These calculated values have been blurred a little, so none is exact.

Note that the approximate HSE06 (2−/−) charge transition level above the VBM for the beryllium-beryllium pair (Be(Si)–Be(Si)) in 4H-SiC (#186) (remark: Be_Si–Be_Si can rearrange into a lower defect) is about 1.1 eV.
The approximate HSE06 functional places the (0/+) charge transition level above the VBM for the oxygen-vacancy pair (O(C)–V(C)) in 4H-SiC (#186) at about 1.79 eV.
Going by approximate r2SCAN, the (−/0) charge transition level above the VBM for the tungsten-zirconium pair (W(Hf)–Zr(Hf)) in monoclinic HfO2 should be 4.44 eV.
The entry for Mg on Al's site next to a vacancy of Al in θ-Al2O3 (C2/m) (remark: the host may rearrange around Mg_Al–v_Al(+1); Mg_Al–v_Al can rearrange into a lower defect) records the approximate r2SCAN (−/+) charge transition level above the VBM as 0.14 eV.
Approximate HSE06 (0/+) charge transition level above the VBM for the germanium-nitrogen pair (Ge(Y)–N(O)) in cubic Y2O3: about 1.74 eV.
For a system consisting of Be on Ga's site next to a vacancy of O in β-Ga2O3 (C2/m), the approximate HSE06 (−/+) charge transition level above the VBM is 3.67 eV.
The approximate HSE06 value of the (0/2+) charge transition level above the VBM for Zn on Ga's site next to interstitial Ga in wurtzite GaN (P63mc) (remark: Zn_Ga–Ga_i(+2) has rearranged away from the named sites; Zn_Ga–Ga_i(0) has rearranged away from the named sites) is 2.76 eV.
For reference, the approximate HSE06 (2−/−) charge transition level above the VBM for the tin-carbon pair (Sn(C)–C(i)) in cubic diamond (C) (remark: Sn_C–C_i(-1) may not be converged; Sn_C–C_i(-2) may not be converged) is 5.17 eV.
Next is the zinc-zinc pair (Zn(Si)–Zn(Si)) in c-Si, where approximate r2SCAN puts the (−/0) charge transition level above the VBM at about -0.23 eV.
Next is the carbon-lanthanum pair (C(O)–La(Zr)) in ordered Hf0.5Zr0.5O2 (#7, an ordered alloy), where approximate PBE0 puts the (−/0) charge transition level above the VBM at 3.26 eV.
If approximate HSE06 is used for the sulfur-antimony pair (S(Si)–Sb(Si)) in diamond cubic Si, the resulting (0/+) charge transition level above the VBM is 0.92 eV.
For the vacancy-vacancy pair (V(O)–V(O)) in baddeleyite-type HfO2, the (2−/−) charge transition level above the VBM expected from approximate PBE0 is 5.72 eV.
For a system consisting of the magnesium-vacancy pair (Mg(Al)–V(Al)) in wurtzite AlN (#186) (remark: Mg_Al–v_Al can rearrange into a lower defect), the approximate HSE06 (2−/−) charge transition level above the VBM is about 2.35 eV.
For the (−/0) charge transition level above the VBM of Mg on Al's site next to a vacancy of O in rhombohedral LaAlO3 (R-3c), approximate HSE06 yields 4.3 eV.
In the case of an oxygen interstitial (O(i)) in low quartz (SiO2), the (0/+) charge transition level above the VBM from approximate PBE0 is 1.04 eV.
